Surrogate-model predictions

compound & symmetry & case & functional & result \\
\hline
4H-silicon carbide & - & Pd$_\text{Si}$–Ti$_\text{Si}$ complex & ML-estimated HSE06 & E$_{bind}$ (isolated defects minus complex) for n-type limit, E$_F$ = E$_c$ 0.05 eV \\
monoclinic hafnia & - & Ca$_\text{Hf}$–Cd$_\text{Hf}$ complex & ML-estimated HSE06 & E$_{bind}$ (isolated defects minus complex) for Ca$_\text{Hf}^{2-}$ + Cd$_\text{Hf}^{2-}$ ⇌ (Ca$_\text{Hf}$–Cd$_\text{Hf}$)$^{4-}$ -0.71 eV \\
gallium(III) nitride (GaN) & - & Cl$_\text{N}$–In$_\text{Ga}$ complex & ML-estimated HSE06 & E$_{bind}$ (isolated defects minus complex) for neutral defects 0.25 eV \\
beta-Ga2O3 & C2/m & Li on Ga's site next to a vacancy of Ga & ML-predicted HSE06 & E$_{bind}$ (isolated defects minus complex) for Li$_\text{Ga}^{2-}$ + V$_\text{Ga}^{-}$ ⇌ (Li$_\text{Ga}$–V$_\text{Ga}$)$^{3-}$ -0.24 eV \\